Machine-learning estimates, not calculations

| Compound | Symmetry | System | Theory | Remark | Result |
|---|---|---|---|---|---|
| ZnO | - | Li atom occupying a Zn lattice site complexed with Cu at an interstitial site | ML-estimated HSE06 | shallow levels aren't counted | trap level Et − Ev (1+/0) 1.67 eV |
| SiO2 | P3221 | P migration by the vacancy mechanism, α-quartz, on O's site, paired with a vacancy of O, charge 0 | ML-estimated r2SCAN | - | migration barrier 4.27 eV |
| InGaZnO4 | #10 | B atom occupying a Ga lattice site complexed with a K atom occupying an In lattice site, modeled as an ordered alloy | estimated HSE06 | - | association energy (> 0 is attractive) for (B_Ga-K_In)^2- from B_Ga^0 + K_In^2- 0.46 eV |
| 4H-SiC | - | Si vacancy defect complexed with Na at an interstitial site | ML-predicted HSE06 | shallow levels aren't counted | trap level Et − Ev (1+/0) 0.35 eV |
| In2O3 | #206 | Ag diffusing interstitially, bixbyite, q = +2 | ML-HSE06 | - | migration barrier 0.82 eV |
| monoclinic ZrO2 | P21/c | P on Zr's site next to Sr on Zr's site | ML-estimated HSE06 | shallow levels aren't counted | trap level Et − Ev (1+/1-) 1.36 eV |
| diamond (C) | - | substitutional O impurity complexed with a C self-interstitial | surrogate HSE06 | - | association energy (> 0 is attractive) for (O_C-C_i)^0 from O_C^0 + C_i^0 5.34 eV |
| sapphire (Al2O3) | - | Sc atom occupying an Al lattice site complexed with a Te atom occupying an O lattice site | ML-predicted HSE06 | - | association energy (> 0 is attractive) for (Sc_Al-Te_O)^1+ from Sc_Al^0 + Te_O^1+ 0.62 eV |
| ferroelectric orthorhombic HfO2 | - | P atom occupying an O lattice site complexed with a W atom occupying a Hf lattice site | estimated HSE06 | - | association energy (> 0 is attractive) for (P_O-W_Hf)^0 from P_O^1- + W_Hf^1+ 1.33 eV |
| anatase (TiO2) | - | P atom occupying a Ti lattice site complexed with Co at an interstitial site | ML-estimated HSE06 | - | association energy (> 0 is attractive) for (P_Ti-Co_i)^2+ from P_Ti^1+ + Co_i^1+ 0.25 eV |
| bixbyite Y2O3 | - | Hf atom occupying an Y lattice site complexed with a Ta atom occupying an Y lattice site | estimated HSE06 | shallow levels aren't counted | trap depth Ec − Et (0/1-) 0.43 eV |
| NiSi2 | #225 | Ga–vacancy pair moving on the Ni sublattice, fluorite-type | ML-predicted r2SCAN | - | migration barrier 3.19 eV |
| CdTe | - | Hf–vacancy pair moving on the Cd sublattice, q = -2 | estimated HSE06 | - | migration barrier 1.64 eV |
| CaF2 | Fm-3m | O on F's site next to Sc on Ca's site | ML-predicted HSE06 | - | association energy (> 0 is attractive) for Fermi level at the conduction band minimum -0.15 eV |
| Si | - | substitutional B impurity complexed with Cl at an interstitial site | estimated HSE06 | - | association energy (> 0 is attractive) for Fermi level at the conduction band minimum 0.7 eV |
| wurtzite AlN | P63mc | C on N's site next to Cd on Al's site | ML-HSE06 | - | association energy (> 0 is attractive) for neutral pair from neutral constituents 1.16 eV |
| 2H-MoS2 | #194 | Sc atom occupying a Mo lattice site complexed with an Y atom occupying a Mo lattice site | ML-estimated HSE06 | - | association energy (> 0 is attractive) for (Sc_Mo-Y_Mo)^3- from Sc_Mo^2- + Y_Mo^1- -0.66 eV |
| ceria (CeO2) | Fm-3m | C on O's site next to In on Ce's site | ML-predicted HSE06 | - | association energy (> 0 is attractive) for (C_O-In_Ce)^1+ from C_O^2+ + In_Ce^1- 1.57 eV |
| GaN | - | Ga self-interstitial complexed with Mn at an interstitial site | ML-predicted HSE06 | - | association energy (> 0 is attractive) for (Ga_i-Mn_i)^2+ from Ga_i^1+ + Mn_i^1+ 0.78 eV |
| MgO | Fm-3m | vacancy of O next to a vacancy of O | estimated HSE06 | - | association energy (> 0 is attractive) for neutral pair from neutral constituents 0.1 eV |
| YOF | #166 | Si diffusing interstitially, rhombohedral, q = +2 | ML-predicted r2SCAN | - | migration barrier 1.6 eV |
| ZnSe | - | Be diffusing interstitially, q = 0 | ML-predicted r2SCAN | - | migration barrier 0.75 eV |
| BAs | #216 | Cr diffusing interstitially, zinc-blende, q = +1 | ML-predicted r2SCAN | - | migration barrier 1.45 eV |
| α-quartz GeO2 | - | Mg atom occupying a Ge lattice site complexed with a W atom occupying a Ge lattice site | ML-predicted HSE06 | shallow levels aren't counted | trap depth Ec − Et (1+/0) 3.85 eV |